Calculated results with some random noise added

approximate HSE06 run on gallium nitride, interstitial H atom next to a Mn atom occupying a Ga lattice site (remark: at or just beyond a band edge in HSE06) finished: (1−/0) level relative to the valence band maximum = 3.53 eV
approximate HSE06 run on monoclinic hafnium oxide, Lu atom occupying a Hf lattice site next to a Lu atom occupying a Hf lattice site (remark: the host may rearrange around Lu_Hf–Lu_Hf(+1); a lower state of Lu_Hf–Lu_Hf(+1) may be missing; the host may rearrange around Lu_Hf–Lu_Hf(0)) finished: (0/1+) level relative to the valence band maximum = 0.06 eV
approximate HSE06 run on monoclinic zirconia, Si atom occupying a Zr lattice site next to an Al atom occupying a Zr lattice site (remark: the host may rearrange around Al_Zr–Si_Zr(+1); the host may rearrange around Al_Zr–Si_Zr(+2)) finished: (1+/2+) level relative to the valence band maximum = 0.54 eV
approximate HSE06 run on aluminum nitride, Mg diffusing interstitially, 2+ charge state finished: migration barrier in the (0 0 1) plane = 2 eV
approximate HSE06 run on α-alumina (R-3c), Si atom occupying an Al lattice site next to a Ca atom occupying an Al lattice site finished: (0/1+) level relative to the valence band maximum = 0.61 eV
approximate HSE06 run on 4H-silicon carbide, interstitial O atom next to a Cl atom occupying a C lattice site finished: (0/1+) level relative to the valence band maximum = 2.59 eV
approximate HSE06 run on beta-gallium oxide, Zr atom occupying a Ga lattice site next to a Zn atom occupying a Ga lattice site finished: association energy for neutral defects (energy released on pairing) = 4.12 eV
approximate HSE06 run on monoclinic ordered Hf0.5Zr0.5O2 (Pc), Ti atom occupying a Hf lattice site next to an Al atom occupying a Zr lattice site, ordered alloy phase finished: (2−/1−) level's depth below the conduction band minimum = 1.75 eV